Wherever a method is named below, the value is a machine-learned estimate of what it would give, not a calculation or measurement. Some random noise has been added.

Within surrogate HSE06, the pair binding energy (neutral defects, positive if bound) for a Hf substitutional on Ge paired with an In substitutional on Ge in zinc blende Si0.5Ge0.5 (#216, long-range-ordered alloy) comes to 0.34 eV.
Turning to an interstitial ruthenium atom sitting between the VRh film and the Ge(100) surface (remark: an idealized interface), the surrogate r2SCAN best-site segregation energy (interface minus semiconductor interior) amounts to -1.57 eV.
Going by surrogate r2SCAN+rVV10, the film-substrate work of separation (including relaxation, with the impurity remaining on the surface where it is more stable) for NiAl(110) on TiB(210) with oxygen impurities at 1.1e15 cm⁻² where the two meet (remark: this method has passed no lab check, and failed one on pairs that react) should be 1.1 J/m².
Density functional theory with surrogate r2SCAN puts the interface segregation energy (lowest-energy interface site minus semiconductor bulk site) for NbAl3 on Si(100) with carbon at a site normally held by Si at the interface (remark: an idealized interface) at -0.2 eV.
Surrogate r2SCAN predicts the dopant segregation energy for the Sn_Si substitutional defect at the interface that SiGe(100) forms with a-Si0.6Ca0.4O1.16N0.29 (remark: an idealized interface; a learned potential made the glass) to be about 0.1 eV.
Surrogate HSE06 puts the binding energy (positive if they attract) (between neutral defects) for a substitutional Cl impurity at the O site complexed with interstitial Zr in baddeleyite (O₂Zr) at -0.7 eV.
